Estimated by a model fitted to DFT

| formula | space group | system | functional | remark | (0/+) CTL above the VBM [eV] |
|---|---|---|---|---|---|
| α-quartz SiO2 | P3221 | Ba on Si's site next to interstitial K | ML-estimated HSE06 hybrid DFT | shallow levels aren't counted | 1.91 |